compound	space group	system	method	remark	result
ZnSnSb2	I-42d	-	ML-DFT (r2SCAN)	-	electronic permittivity by r2SCAN 17
orthorhombic ordered Ta0.5Nb0.5S2	Pmma, #51	-	ML-hybrid DFT (HSE06)	-	estimated band gap 0.0 eV
AgMg(110) on TiN(001) (rock salt structure)	-	-	ML-r²SCAN+rVV10	this method failed a lab check	work of separation 1.3 J/m²
cubic Ti3SeC4	Pm-3m, #221	(100) surface	ML-BEEF-vdW, on RPBE's structures	-	adsorption energy of CO by BEEF-vdW -1.0 eV